## CdIn4Sb4O in R3m
ML-r2SCAN+rVV10 results
phonon zero-point energy EZP: 25.4 meV/atom

## Sr2BaS3 in P-3m1
ML-r2SCAN+rVV10 results
phonon zero-point energy EZP: 28.2 meV/atom

## NdSbO4 in P21/c
ML-r²SCAN results
phonon zero-point energy EZP: 66.5 meV/atom

## CaSi2O5 in C2/c
ML-r²SCAN results
phonon zero-point energy EZP: 94 meV/atom

## AuNbSe in Cm
ML-r2SCAN+rVV10 results
phonon zero-point energy EZP: 27.5 meV/atom

## Ca3CdSnO6 in Pmn21
ML-r2SCAN+U results
phonon zero-point energy EZP: 56.6 meV/atom

## C14H14MnN10 in P21/c
ML-r2SCAN+rVV10 results
phonon zero-point energy EZP: 195 meV/atom

## RbNb6Pt2Se9 in Immm
ML-r2SCAN+rVV10 results
phonon zero-point energy EZP: 30.7 meV/atom